Predictions of a model fitted to DFT:

ML-DFT-r2SCAN predicts that Dy7O6N3 in #162 has a modulus of rigidity (G) of 77 GPa.